ML-r2SCAN+U predicts that orthorhombic CaMo2O4 in Pmmn (calculated at 300 K) has an isotopically pure lattice thermal conductivity of 12.1 W/(m K).

ML-r2SCAN meta-GGA predicts that tetragonal ordered MgSe0.5Te0.5 in P-4m2 has a mean lattice thermal conductivity with one isotope of each element at 300 K by the Boltzmann equation in r2SCAN of 14.2 W/(m K).

ML-r2SCAN meta-GGA predicts that tetragonal ordered Ba0.8Ca0.2O in I4/m has a mean lattice thermal conductivity with one isotope of each element at 300 K by the Boltzmann equation in r2SCAN of 1.85 W/(m K).

ML-r2SCAN meta-GGA predicts that TmLu7FeCu7O16 in P42/mmc (at 300 K) has an isotopically pure lattice thermal conductivity of 7.2 W/(m K).